Estimated by a model fitted to DFT

Formula; Symmetry; Case; Functional; Remark; Result
bixbyite In2O3; Ia-3; V_{In}-mediated Fe_{In} diffusion, q=+2; ML-r2SCAN meta-GGA; -; migration barrier 2.88 eV
monoclinic HfO2; P21/c; Al on Hf's site next to interstitial Fe; estimated HSE06 hybrid DFT; shallow levels aren't counted; (2+/+) thermodynamic transition level below the conduction band edge 3.49 eV
Ge; -; (Al_{Ge}–N_{i}) defect complex; estimated HSE06 hybrid DFT; -; binding energy E_b for Fermi energy at the conduction band edge (positive if bound) 0.41 eV
2H-WS2; P63/mmc; As on W's site next to Zr on W's site; estimated HSE06 hybrid DFT; shallow levels aren't counted; (0/−) thermodynamic transition level above the valence band edge 0.06 eV
diamond (C); -; (Sn_{C}–Zn_{C}) defect complex; estimated HSE06 hybrid DFT; shallow levels aren't counted; (+/0) thermodynamic transition level above the valence band edge 0.54 eV
ZnO; -; (Be_{Zn}–Co_{i}) defect complex; estimated HSE06 hybrid DFT; shallow levels aren't counted; (2+/+) thermodynamic transition level above the valence band edge 1.44 eV
alpha-Al2O3; R-3c; La on Al's site next to Te on O's site; ML-estimated HSE06 hybrid DFT; shallow levels aren't counted; (4+/3+) thermodynamic transition level below the conduction band edge 7.33 eV
GaAs; -; migration of the Be interstitial, q=0; ML-estimated r2SCAN meta-GGA; -; migration barrier 0.86 eV